Machine-learning estimates, not calculations

compound, symmetry, system, functional, remark, result
o-HfO₂, "Pca2₁, no. 29", Ni at an interstitial site adjacent to a Na dopant on a Hf site, ML-estimated hybrid DFT (HSE06), shallow levels aren't counted, charge-state transition level (2+/+) referenced to the VBM 0.88 eV
corundum (Al₂O₃), -, Ta dopant on an Al site adjacent to a Cl dopant on an O site, ML-hybrid DFT (HSE06), shallow levels aren't counted, charge-state transition level (2-/3-) referenced to the VBM 7.86 eV
4H-SiC, P63mc, Ge on Si's site next to K on Si's site, ML-estimated hybrid DFT (HSE06), shallow levels aren't counted, charge-state transition level (-/2-) referenced to the VBM 1.8 eV
monoclinic O₂Zr, -, Zr vacancy defect adjacent to an As dopant on an O site, ML-predicted hybrid DFT (HSE06), shallow levels aren't counted, charge-state transition level (+/-) referenced to the VBM 2.79 eV